All results below come from a machine-learned surrogate that estimates what the named method would give; none is a calculation or measurement. Some random noise has been added.

Estimated HSE06 pair dissociation energy (energy needed to split the neutral pair into isolated neutral defects) for In2O3 (Ia-3) containing the Pt interstitial and a single Se atom replacing O as nearest neighbours: 0.9 eV.
The predicted film-substrate work of separation (including relaxation, with the impurity remaining on the surface where it is more stable) for Co(0001) on A-type sesquioxide-type La2O3(0001) with an amount of N equivalent to 3/4 ML trapped beneath the film (remark: this method failed a lab check: a work of adhesion's change between two substrates), using estimated r2SCAN+rVV10, is about 0.85 J/m².
Q: What is the estimated HSE06 binding energy (separated minus paired, all defects neutral) for Si substituting for O and one H atom in an interstitial position on neighbouring sites in rutile TiO2? A: 1.31 eV.
Modelling one As atom in place of a host Si atom at the buried interface of Cu-covered Si(110) (remark: an idealized interface) with estimated r2SCAN, one finds that the segregation energy (negative when the best interface site is more stable than a site inside the semiconductor) is about -0.5 eV.
The estimated HSE06 functional places the binding energy (energy released when two neutral defects form a neutral pair) for Ru occupying one Si site next to the B-on-Ge substitution in SiGe at -0.15 eV.
Result for Ge containing the Li interstitial attached to a vacancy whose nearest neighbours include four N (remark: all defects neutral), estimated HSE06 level, interstitial-to-cluster binding energy: about 1.9 eV.
The value we adopt for the estimated HSE06 defect-defect binding energy of Se occupying one Ge site immediately neighbouring one Pd atom in place of a host Ge atom in germanium (remark: all defects neutral) is 2.0 eV.
Question: For Al at a site normally held by Si at the Sc3Si5/SiGe(110) interface (remark: an idealized interface), what is the best-site segregation energy (interface minus semiconductor interior) in estimated r2SCAN? Answer: about -0.39 eV.
We consider Mg on a host lattice site at the interface of Si(111) with an overlayer of Y2In (remark: an idealized interface), for which the estimated r2SCAN interfacial dopant segregation energy is about -3.3 eV.
What does estimated HSE06 give for the neutral binding energy (referenced to the two isolated neutral defects, positive if pairing is favoured) of the first-neighbour pair formed by the H_Sb substitutional defect and the V_Sb defect in GaSb? 1.9 eV.
With estimated r2SCAN, the energy of segregation (dopant at the optimal interface site minus dopant in the semiconductor) for the Be-on-Si substitution at the interface of Si(110) with an overlayer of LaGa2 (remark: an idealized interface) is -1.80 eV.
Method: estimated r2SCAN; property: relaxed separation work; structure: ThO2(111) (fluorite structure) covered first with O at an areal density of 5.3 nm^-2 and then with Co(0001) (remark: not checked against measurements); value: 0.9 J/m².
The estimated HSE06 data give the pair dissociation energy (energy needed to split the neutral pair into isolated neutral defects) for InGaAs2 with a vacancy on the As sublattice sitting right next to substitutional Sr on the Ga site as about 2.2 eV.
Checked the estimated r2SCAN relaxed adhesion energy (work per area to split the interface, minimized over which surface keeps the impurity) for W(110) on B-ended CuAl2-type Mo2B(001) with F at a coverage of 2/3 ML between them (remark: not checked against measurements) and got 0.1 J/m².
